compound; space group; functional; result
LiSi₂PS₇; P3, no. 143; ML-r2SCAN; r2SCAN-calculated ε_inf 4.64
Sc₃Al₇Si₂Ag₆S₁₄; I-4, no. 82; ML-r2SCAN; ε∞ 6.97
CsCrAs2Se7; C2; ML-r²SCAN and HSE06; ε∞ 6.33
RbBiF₄; Ama2, no. 40; ML-r2SCAN; r2SCAN-calculated ε_inf 2.56
ZnGa₂GeAs₄; I-4, no. 82; ML-r2SCAN; r2SCAN-calculated ε_inf 12.7
C₂₄H₂₈N₂O₆; P-1, no. 2; ML-HSE06; ε∞ 2.83
Ag₂SiTe₃; Cc, no. 9; ML-r2SCAN; r2SCAN-calculated ε_inf 10.9
BaCaLa₂Sc₂O₈; Fmm2, no. 42; ML-r2SCAN; r2SCAN-calculated ε_inf 4.34
SrLaAgO₂S; Cmcm, no. 63; ML-HSE06; ε∞ 4.63
KTlGa₂S₄; C2/c, no. 15; ML-r²SCAN and r²SCAN+rVV10; ε∞ 5.24
CsCuAl₂Se₄; Ima2, no. 46; ML-r2SCAN; ε∞ 4.78
Ag₂SrF₇; C2/c, no. 15; ML-r²SCAN and HSE06; ε∞ 3.94
TaNbTl6Se4O4; Cmm2; ML-HSE06; ε∞ 6.43
SrCa₃CdO₅; Immm, no. 71; ML-HSE06; ε∞ 3.64
Pb₇PtCr₈O₃₂; P1, no. 1; ML-HSE06; ε∞ 4.59
Na4YSb3Se8; R-3m; ML-r²SCAN and r²SCAN+rVV10; ε∞ 9.5